README: all listed values are machine-learned estimates of what the stated method would give and should not be cited as calculations or measurements. Some random noise has been added.

The ML-HSE06 value of the binding energy (separated minus paired, all defects neutral) for the first-neighbour pair formed by interstitial C and a vacancy left by a missing O atom in rutile TiO2 is 1.60 eV.
Result for Ru at a site normally held by Zr next to interstitial Hf in zircon, ZrSiO4, ML-HSE06 level, binding energy (neutral pair relative to its separate neutral parts, positive if bound): about 10.3 eV.
Method: ML-r2SCAN; property: interface segregation energy; structure: the B_i defect at an interface site in the Cd/Si(001) stack (remark: an idealized interface); value: -2.09 eV.
Note that the ML-r2SCAN segregation energy (negative when the best interface site is more stable than a site inside the semiconductor) for P on a host lattice site at the plane of contact between RhSn and Si(111) (remark: an idealized interface) is -1.0 eV.
In this work, the film-substrate work of separation (including relaxation, with the impurity remaining on the surface where it is more stable) for MoB2(10-14) (rhombohedral MoB2 structure) coated with Au(001), with C at an areal density of 14.3 nm^-2 at the boundary (remark: not checked against measurements) at the ML-r2SCAN level is 0.1 J/m2.
The ML-r2SCAN+rVV10 number for the work of separation after relaxation of the Au(001)/NaCl(001) (rock salt structure) boundary decorated with 6.5 atoms of H per square nanometre (remark: this method failed a lab check: a work of adhesion's change between two substrates) is 0.4 J/m2.
For the binding energy (drop in energy from two distant neutral defects to one neutral pair) for a pair of adjacent defects in zinc-blende BAs comprising the Nb_B substitutional defect and an extra C atom between lattice sites, the ML-HSE06 value is 2.6 eV.
